Values estimated by a neural network for materials that may not exist.

1. KDyS₂ in R-3m, no. 166: ML-r2SCAN+rVV10 direction-averaged phonon thermal conductivity of the isotopically pure crystal at 300 K from the Boltzmann transport equation with r2SCAN 5.3 W/(m K)
2. Ba₂GeTe₂S₂ in P2₁/m, no. 11, at 300 K: ML-r2SCAN+rVV10 isotope-pure lattice thermal conductivity (LTC) 1.13 W/(m K)
3. Ga3CuSi13As11Se2 in P1: ML-r²SCAN direction-averaged phonon thermal conductivity of the isotopically pure crystal at 300 K from the Boltzmann transport equation with r2SCAN 11.6 W/(m K)
4. PtC₃O₈ in Cmmm, no. 65, temperature: 300: ML-r²SCAN direction-averaged phonon thermal conductivity of the isotopically pure crystal at 300 K from the Boltzmann transport equation with r2SCAN 9.0 W/(m K)
5. Sc₂Si₃O₇ in P-3m1, no. 164, temperature: 300: ML-r²SCAN direction-averaged phonon thermal conductivity of the isotopically pure crystal at 300 K from the Boltzmann transport equation with r2SCAN 14.7 W/(m K)
6. Cs2Li2SiO4 in P-1: ML-r²SCAN direction-averaged phonon thermal conductivity of the isotopically pure crystal at 300 K from the Boltzmann transport equation with r2SCAN 1.11 W/(m K)
7. Be₁₀Ge₃Te₁₆ in Pnma, no. 62, at 300 K: ML-r2SCAN+rVV10 isotope-pure lattice thermal conductivity (LTC) 5.5 W/(m K)
8. BaLaAlSe₃O in Fdd2, no. 43, at 300 K: ML-r²SCAN isotope-pure lattice thermal conductivity (LTC) 1.36 W/(m K)
9. Na₂Ta₂Br₃ClO₄ in Pm, no. 6, at 300 K: ML-r²SCAN isotope-pure lattice thermal conductivity (LTC) 2.10 W/(m K)
10. AlBF₆ in P2/m, no. 10, at 300 K: ML-r²SCAN isotope-pure lattice thermal conductivity (LTC) 5.5 W/(m K)
11. Zn2GeAs4 in Pnma, at 300 K: ML-r²SCAN isotope-pure lattice thermal conductivity (LTC) 5.9 W/(m K)
12. Rb₃YSc₂Se₆ in P-1, no. 2: ML-r²SCAN direction-averaged phonon thermal conductivity of the isotopically pure crystal at 300 K from the Boltzmann transport equation with r2SCAN 1.57 W/(m K)
13. K₂Ra₂CuO₂F₃ in Imm2, no. 44, at 300 K: ML-r²SCAN isotope-pure lattice thermal conductivity (LTC) 1.37 W/(m K)
14. Rb₂WF₇ in C2/c, no. 15, at 300 K: ML-r2SCAN+U isotope-pure lattice thermal conductivity (LTC) 0.62 W/(m K)
15. BeGaInSe₄ in Pmm2, no. 25: ML-r2SCAN+rVV10 direction-averaged phonon thermal conductivity of the isotopically pure crystal at 300 K from the Boltzmann transport equation with r2SCAN 7.7 W/(m K)
16. Ca₄MnO₅ in I4/m, no. 87, temperature: 300: ML-r²SCAN direction-averaged phonon thermal conductivity of the isotopically pure crystal at 300 K from the Boltzmann transport equation with r2SCAN 5.3 W/(m K)
17. Sr₂CaTa₄O₈Te in P2₁/m, no. 11, temperature: 300: ML-r²SCAN direction-averaged phonon thermal conductivity of the isotopically pure crystal at 300 K from the Boltzmann transport equation with r2SCAN 8.8 W/(m K)
18. Ba₂VO₄Cl in Pbcm, no. 57, at 300 K: ML-r²SCAN isotope-pure lattice thermal conductivity (LTC) 1.36 W/(m K)
19. Sn₄Se₃S₅ in R3m, no. 160: ML-r²SCAN direction-averaged phonon thermal conductivity of the isotopically pure crystal at 300 K from the Boltzmann transport equation with r2SCAN 5.7 W/(m K)
20. Sc₃Ga₂SiCN₅ in P2₁, no. 4, temperature: 300: ML-r²SCAN direction-averaged phonon thermal conductivity of the isotopically pure crystal at 300 K from the Boltzmann transport equation with r2SCAN 17.3 W/(m K)
21. BiGeS₄ in C2/c, no. 15, at 300 K: ML-r2SCAN+rVV10 isotope-pure lattice thermal conductivity (LTC) 1.48 W/(m K)
22. InSiBiTeO7 in I-4, temperature: 300: ML-r²SCAN direction-averaged phonon thermal conductivity of the isotopically pure crystal at 300 K from the Boltzmann transport equation with r2SCAN 2.11 W/(m K)
23. LaNdO₂Te in P3m1, no. 156, temperature: 300: ML-r²SCAN direction-averaged phonon thermal conductivity of the isotopically pure crystal at 300 K from the Boltzmann transport equation with r2SCAN 7.5 W/(m K)
24. Na₆MoP₄ in P6₃mc, no. 186, at 300 K: ML-r²SCAN isotope-pure lattice thermal conductivity (LTC) 1.69 W/(m K)
25. LiSiB in P6₃mc, no. 186, at 300 K: ML-r²SCAN isotope-pure lattice thermal conductivity (LTC) 27.3 W/(m K)
26. Sr₉Al₆VSe₂₀ in Pnma, no. 62: ML-r2SCAN+rVV10 direction-averaged phonon thermal conductivity of the isotopically pure crystal at 300 K from the Boltzmann transport equation with r2SCAN 0.75 W/(m K)
27. CoGa₃(BO₃)₄ in P2₁, no. 4, at 300 K: ML-r²SCAN isotope-pure lattice thermal conductivity (LTC) 13.9 W/(m K)
28. CdIn₂Se₄ in P-3m1, no. 164: ML-r2SCAN+rVV10 direction-averaged phonon thermal conductivity of the isotopically pure crystal at 300 K from the Boltzmann transport equation with r2SCAN 3.03 W/(m K)
29. AgZn₂AlTe₄ in I-42m, no. 121, temperature: 300: ML-r²SCAN direction-averaged phonon thermal conductivity of the isotopically pure crystal at 300 K from the Boltzmann transport equation with r2SCAN 4.4 W/(m K)
30. Cs2Au2SeS in Amm2, at 300 K: ML-r²SCAN isotope-pure lattice thermal conductivity (LTC) 0.54 W/(m K)
31. Li₅CaBTeS₄ in Cm, no. 8, temperature: 300: ML-r2SCAN+rVV10 direction-averaged phonon thermal conductivity of the isotopically pure crystal at 300 K from the Boltzmann transport equation with r2SCAN 2.58 W/(m K)
32. Ca₃Mg₂Cu₂As₄ in Cmc2₁, no. 36, at 300 K: ML-r²SCAN isotope-pure lattice thermal conductivity (LTC) 2.40 W/(m K)